Estimates for ideal, clean interfaces

ML-r²SCAN+rVV10 predicts that R-3m Al4C3(0001) on R-3m Bi2Te3(0001) has an ideal work of separation (W_sep) of 0.4 J/m². ML-r²SCAN+rVV10 predicts that CsCl-type YAg(110) covered by tetragonal FeNi(001) has an ideal work of separation (W_sep) of 2.7 J/m². ML-r²SCAN+rVV10 predicts that tetragonal SrGa4(101) covered by hexagonal ZrNi3(10-10) has an ideal work of separation (W_sep) of 3.1 J/m². ML-r²SCAN+rVV10 gives rhombohedral RbHoO2(10-11) covered by trigonal Sm2O2S(0001) an ideal work of separation (W_sep) of 0.6 J/m². ML-r²SCAN+rVV10 gives tetragonal MoO2(100) covered by hexagonal La10Si8O3(10-10) an ideal work of separation (W_sep) of 1.8 J/m². ML-r²SCAN+rVV10 gives Fm-3m SrF2(110) on Pnma SrZrO3(001) an ideal work of separation (W_sep) of 0.9 J/m². ML-r²SCAN+rVV10 gives cubic Na2Se(111) covered by cubic Li2Se(111) an ideal work of separation (W_sep) of 0.3 J/m². ML-r²SCAN+rVV10 gives cubic BaSnO3(100) covered by MAX-phase V2GaC(0001) (remark: this method failed a lab check: work of separation) an ideal work of separation (W_sep) of 3.6 J/m². ML-r²SCAN+rVV10 gives hexagonal YSi2(10-10) covered by hexagonal MoN(10-10) an ideal work of separation (W_sep) of 2.7 J/m². ML-r²SCAN+rVV10 predicts that hexagonal ZnO(10-10) covered by cubic TaC(100) (remark: this method failed a lab check: work of separation) has an ideal work of separation (W_sep) of 1.6 J/m². ML-r²SCAN+rVV10 gives Pnma IrSi(010) on I4/mcm Hf2Ge(112) an ideal work of separation (W_sep) of 3.7 J/m². ML-r²SCAN+rVV10 predicts that hexagonal NbSi2(10-10) covered by L12 ScRh3(100) has an ideal work of separation (W_sep) of 5.3 J/m². ML-r²SCAN+rVV10 predicts that cubic NbC(100) covered by body-centered cubic W(111) has an ideal work of separation (W_sep) of 3.5 J/m². ML-r²SCAN+rVV10 gives C2/c Li3TaO4(001) on I41/amd ThCl4(001) an ideal work of separation (W_sep) of 0.7 J/m². ML-r²SCAN+rVV10 gives Cmcm ScSi(010) on Pnma MoO3(100) (remark: this method failed a lab check: work of separation) an ideal work of separation (W_sep) of 2.6 J/m². ML-r²SCAN+rVV10 gives delafossite PtCoO2(0001) covered by B2 TmTl(111) an ideal work of separation (W_sep) of 4.9 J/m². ML-r²SCAN+rVV10 predicts that Fd-3m LaMg2(111) on Im-3m Na(111) has an ideal work of separation (W_sep) of 1.1 J/m². ML-r²SCAN+rVV10 predicts that cubic TmAu(110) covered by rhombohedral As(0001) has an ideal work of separation (W_sep) of 1.6 J/m². ML-r²SCAN+rVV10 predicts that Ru(0001) on ZrO2(110) (polar orthorhombic hafnia structure) (remark: this method failed a lab check: a work of adhesion's change between two substrates) has a separation work of 2 J/m². ML-r²SCAN+rVV10 gives rhombohedral Zr3O(11-23) covered by cubic TaN(100) an ideal work of separation (W_sep) of 3.3 J/m². ML-r²SCAN+rVV10 gives monoclinic BiVO4(11-1) covered by α-Ti3AlC2(0001) (remark: this method failed a lab check: work of separation) an ideal work of separation (W_sep) of 3.5 J/m². ML-r²SCAN+rVV10 gives rhombohedral CdCl2(0001) covered by trigonal CaMg2As2(0001) an ideal work of separation (W_sep) of 0.2 J/m². ML-r²SCAN+rVV10 predicts that I41/amd MoB(001) on P6/mmm LaGa2(0001) has an ideal work of separation (W_sep) of 2.9 J/m². ML-r²SCAN+rVV10 gives monoclinic Ga4GeO8(20-1) covered by cubic LaB6(111) (remark: this method failed a lab check: work of separation) an ideal work of separation (W_sep) of 0.8 J/m². ML-r²SCAN+rVV10 gives rhombohedral RbLaS2(0001) covered by MgCu2-type HfMo2(110) (remark: this method failed a lab check: work of separation) an ideal work of separation (W_sep) of 0.4 J/m². ML-r²SCAN+rVV10 gives tetragonal ZnF2(100) covered by orthorhombic Ag3Sn(001) (remark: this method failed a lab check: work of separation) an ideal work of separation (W_sep) of 0.5 J/m². ML-r²SCAN+rVV10 gives cubic Tl2PtCl6(111) covered by hexagonal Ru(0001) (remark: this method failed a lab check: work of separation) an ideal work of separation (W_sep) of 1.1 J/m². ML-r²SCAN+rVV10 gives P63/mmc Nb2GaC(10-10) on Fd-3m HfW2(110) an ideal work of separation (W_sep) of 3.7 J/m². ML-r²SCAN+rVV10 gives I-4 Cu2ZnSnS4(100) on Cmc21 Rb2S3(010) an ideal work of separation (W_sep) of 0.4 J/m². ML-r²SCAN+rVV10 predicts that rhombohedral MgCN2(01-12) covered by tetragonal RbAlF4(100) has an ideal work of separation (W_sep) of 0.7 J/m². ML-r²SCAN+rVV10 gives D019 Ti3Al(20-21) covered by hexagonal NbB2(0001) an ideal work of separation (W_sep) of 5.8 J/m². ML-r²SCAN+rVV10 predicts that Pd(001) on W-ended WC(0001) (tungsten carbide structure) (remark: this method has passed no lab check, and failed one on pairs that react) has a separation work of 5.5 J/m².